AgInAu (P4/nmm); ML-DFT-r2SCAN; K: 87 GPa
ZnPd2Sc (I4/mmm); ML-DFT-r2SCAN; K: 141 GPa
ordered Ba0.5Sr0.5CdO3 (P-6m2); ML-r2SCAN+U; K: 97 GPa
Mo4P3Te2 (R-3m); ML-DFT-r2SCAN; K: 74 GPa
CuNbMg14 (P-6m2); ML-DFT-r2SCAN; K: 47 GPa
ZnLaSr (P4/nmm); ML-DFT-r2SCAN; K: 25 GPa
LaYO2CBr2 (P3m1); ML-DFT-r2SCAN; K: 29 GPa
Au7SnV7Ta (P6mm); ML-DFT-r2SCAN; K: 135 GPa
defect chalcopyrite Al2ZnTe4; ML-r2SCAN+rVV10; K: 37 GPa
Pb2Lu4BrF7 (P21/m); ML-r2SCAN+rVV10; K: 42 GPa
PtSi10 (P-1); ML-r2SCAN+rVV10; K: 107 GPa
Fe2GaCrO6 (Pna21); ML-r2SCAN+U; K: 200 GPa
Li2ZnC2O6 (R-3); ML-DFT-r2SCAN; K: 81 GPa
FeAuO2 (R-3m); ML-DFT-r2SCAN; K: 158 GPa
Sr6Te3Se2O (C2/m); ML-r2SCAN+rVV10; K: 42 GPa
Sr3In2AgPd5 (Pm); ML-DFT-r2SCAN; K: 61 GPa